Properties predicted by machine learning for real and hypothetical materials (not simulated directly)

When a Cr (110) coating on Ti-terminated Ti$_{3}$SiC$_{2}$ (0001) (312 MAX type) is calculated with ML-r2SCAN+rVV10 (remark: this method failed a lab check), the W$_{ad}$ (capped at 2γ_metal) is 4.4 J/m².